At the ML-r2SCAN+rVV10 with HSE06 band edges level, Fm-3m Au(111) on Pbca ZnAs(100) (remark: this method failed a lab check) shows an electron barrier height of 0.87 eV.
According to ML-r2SCAN+rVV10, ordered Na2LiAgAs1.5P0.5 (Cmcm, no. 63) (remark: without LO-TO splitting) has a highest-frequency Γ mode without LO–TO splitting of 397 cm^-1.
At the ML-DFT-r2SCAN level, the MgAu2SnS4 (210) surface (P2, no. 3) shows an E_surf of 0.36 J m⁻².
At the ML-r2SCAN+rVV10 level, amorphous Te0.52Ge0.27Se0.21 (remark: a learned potential made the glass) shows an elastic modulus (E) of 18.8 GPa.
According to ML-DFT-r2SCAN, the ordered SrIn3.5Ga0.5 (001) surface (P-4m2, no. 115) has a meta-GGA (r2SCAN) adsorption energy for *H of -0.16 eV.
According to an ML model of a dielectric-dependent hybrid+SOC, the interface of KTa0.5Sb0.5O3 with Ba0.5Pb0.5SnO3, (001) orientation, at the in-plane lattice constant of BaSnO3 (remark: this method failed a lab check) has a conduction band offset ΔEc (positive if lower in KTa0.5Sb0.5O3) of -1.19 eV.
At the ML-r2SCAN+rVV10 level, amorphous As45Ti36Ga19 oxide (remark: a learned potential made the glass) shows an elastic modulus (E) of 68 GPa.
According to ML-DFT-r2SCAN, the K2PaTaO6 (110) surface (Fm-3m, no. 225) has an ionization potential (IP) of 6.05 eV.
According to ML-DFT-r2SCAN, Ra2YBiO6 (Fm-3m, no. 225) has an electron effective mass of 0.44 m_e.
At the ML-r2SCAN+rVV10 with HSE06 band edges level, monoclinic MoTe2(001) on hexagonal AlN(11-20), lattice match 2 (remark: this method failed a lab check) shows an electron barrier height of 3.68 eV.
According to ML-r2SCAN+rVV10, the PtS2 monolayer/ZrTe2 interface has an unrelaxed separation energy per unit area of 0.25 J m⁻².
At the ML-r2SCAN+U level, Li12Ni4TaO3(HPO4)3(PO4)4(OH) (P1, no. 1) shows a heat of formation of -2.32 eV per atom.
According to an ML model of a learned potential, amorphous Ti65Si21Mg14 oxide has a dens. of 3.70 g/cc.
According to ML-r2SCAN+rVV10, K(110) on YPO4(100) (zircon structure) (remark: this method failed a lab check) has a separation work of 0.46 J m⁻².
At the ML model of a learned potential level, amorphous La58Sc27Si15 oxide shows a dens. of 5.19 g/cc.
At the ML model of the study of adsorption in HSE06 (starting from r2SCAN's structures) level, the Mg11In10Pd3 (20-1) surface (Pm, no. 6) shows a HSE06 adsorption energy of H2O of -0.65 eV.
At the ML-r2SCAN+rVV10 level, hexagonal C(0001) covered by cubic Co2MnSi(110) (remark: this method failed a lab check) shows an ideal work of separation (W_sep) of 0.46 J m⁻².
At the ML-DFT-r2SCAN level, amorphous Ge0.41In0.37S0.22 (remark: a learned potential made the glass) shows a static k value of 28.0.
According to ML-DFT-r2SCAN, the (331) surface of DyFeSb (F-43m) has an E_surf of 1.01 J m⁻².
At the ML-HSE06+SOC level, the interface of In0.25Al0.75Sb with In0.375Ga0.625As0.5Sb0.5, (001) orientation, at the in-plane lattice constant of GaSb (remark: this method failed a lab check) shows a conduction band offset ΔEc (positive if lower in In0.25Al0.75Sb) of -0.98 eV.
According to ML-DFT-r2SCAN, Ba6Mg4GaCu2Ag3 (P-6m2, no. 187) has an intraband plasma frequency of 2.60 eV.
According to ML-r2SCAN+rVV10, orthorhombic Sn2S3(001) covered by tetragonal Sr2Nb5O9(001) (remark: this method failed a lab check) has an ideal work of separation (W_sep) of 1.03 J m⁻².
According to ML-DFT-r2SCAN, InMoO3 (P2_1/c, no. 14) has an estimated E_gap of 0.10 eV.
According to ML-r2SCAN+rVV10, the (10-11) surface of NaDyS2 (R-3m) (from the bulk band edges) (remark: 4f levels left out) has an ionization potential (IP) of 5.39 eV.
At the ML-DFT-r2SCAN level, amorphous ZnSnOx (Zn:Sn = 72:28) (remark: a learned potential made the glass) shows a static k value of 14.1.
According to ML-DFT-r2SCAN, VMoAl3Si (C2, no. 5) has a modulus of rigidity of 96 GPa.
According to ML-DFT-r2SCAN, YRh5 on top of Cd2SeTe(001) has an interface energy per unit area of -0.40 J m⁻².
According to ML-DFT-r2SCAN, the (001) surface of LiMgSbO4 (Imma) has an ionization potential (IP) of 6.72 eV.
At the ML-DFT-HSE06 level, SrGaWO5 (C2/c, no. 15) shows an estimated E_gap of 1.20 eV.
According to ML-r2SCAN with hybrid band edges, the a-Al0.9Ge0.1O1.45/Ge insulator-semiconductor interface (remark: a learned potential made the glass; this method failed a lab check) has a conduction-band offset ΔEc (Al0.9Ge0.1O1.45 relative to Ge) of 2.43 eV.
At the ML-DFT-r2SCAN level, amorphous Cu76P12Zr12 (remark: a learned potential made the glass) shows a ΔE_form of -0.16 eV per atom.
At the ML-DFT-r2SCAN level, SrRh12Si6 (R-3m, no. 166) shows a modulus of rigidity of 65 GPa.